Estimates, from a fitted model

Columns: ML-estimated thermal conductivity [W/(m K)]; ML-estimated point of fusion [K]
CsAg9Se5 (R-3c), 0.213 1083
La0.6Sr0.4CuO3, 5.6 1672
Si2SnAs3 (C2/m), 7.3 1021
Cu12Sb4N13, 5.1 936
LiBiPd, 25.8 977
AlSe2HO6, 2.41 819
AlBi3Te6, 0.68 878
Zr0.47Ti0.53RhP, 6.3 2004